Estimates, from a fitted model

# ML-estimated Debye temperature Θ_D [K]; ML-estimated average atomic volume [Å³]
LaPrIr: 150, 27.2
GdRhB₄: 570, 10.50
CeTl₄Ge₁₂: 200, 21.8
SmFeGe: 290, 19.36
Ni₂As₂Rh: 310, 13.49
Cr₁.₉₇Fe₀.₀₃GeC: 470, 11.34
LaNb₁₀Mo₃: 280, 18.61
Cd₂CO₄: 320, 12.18